Neural-network predictions.

[ML-r²SCAN] Ba3Al6Ge2O16 in C2: conduction-band effective mass = 0.4 m0
[ML-r²SCAN] MgNi2(BO3)2 in Pnnm: estimated band gap = 2.9 eV
[ML-r²SCAN+rVV10 with HSE06 band edges] HgGa4Sb4Te in R3m, O on Sb's site, in the growth that favours it most (remark: further charges may be stable): ΔHf (EF = E_VBM + Eg/2) = 2.3 eV
[ML-r²SCAN] Sn₂O in C222, no. 21, V_O× center, O-rich: defect formation enthalpy ΔHf = 3.5 eV
[ML-r²SCAN+rVV10] monolayer MoSSe (Se side down) on NbS2: work per unit area to rigidly separate the interface = 0.4 J/m^2
[ML-r²SCAN] WRh3 on Ge(111): specific interfacial energy = 0.2 J/m^2
[ML-r²SCAN on a learned potential's paths] Ca2Nb2O7 in Cmc21, Ca migration by the vacancy mechanism, charge: 2, path: the easiest: activation barrier for hopping = 2.0 eV
[an ML model of a learned potential] amorphous gallium-germanium-selenium-sulfur (15 at.% Ga, 26 at.% Ge, 10 at.% Se and 49 at.% S): density (d) = 3.5 g/cm^3
[ML-r²SCAN] Sr₂TiSnO₆ in I4/m, no. 87: estimated band gap = 3.7 eV
[ML-r²SCAN] Ag₂InGaTe₃Se in P1, no. 1, (101)-oriented surface, from the bulk band edges: E_vac − E_VBM = 5.3 eV
[ML-HSE] ordered Ga₀.₇₅Al₀.₂₅P in P-43m, no. 215, Ti_Al center (remark: further charges may be stable): (0/+1) thermodynamic transition level above the valence band edge = 0.8 eV
[ML-RPBE] ScHfCo₂Al₄ in Amm2, no. 38, (100)-oriented surface: RPBE adsorption energy of O = -2.4 eV